{"formula": "CdBa2O3", "sg": "Cc", "xc": "ML-r2SCAN meta-GGA", "longitudinal wave velocity [km/s]": 4.14}
{"formula": "Rh2CrZn", "sg": "Fm-3m", "xc": "ML-r2SCAN meta-GGA", "longitudinal wave velocity [km/s]": 5.71}
{"formula": "Ca4CuAgLi2", "sg": "Amm2", "xc": "ML-r2SCAN meta-GGA", "longitudinal wave velocity [km/s]": 3.90}
{"formula": "HoV2Ga9Pt4", "sg": "I4/mmm", "xc": "ML-r2SCAN meta-GGA", "longitudinal wave velocity [km/s]": 4.44}
{"formula": "MnCr3(PO4)6", "sg": "P1", "xc": "ML-r2SCAN+U", "longitudinal wave velocity [km/s]": 6.36}
{"formula": "C13H21LiO4", "sg": "P1", "xc": "ML-r2SCAN+rVV10", "longitudinal wave velocity [km/s]": 3.83}
{"formula": "Y6Mg5Au", "sg": "Cmmm", "xc": "ML-r2SCAN meta-GGA", "longitudinal wave velocity [km/s]": 4.40}
{"formula": "Sc3MgC", "sg": "Pmmm", "xc": "ML-r2SCAN meta-GGA", "longitudinal wave velocity [km/s]": 7.17}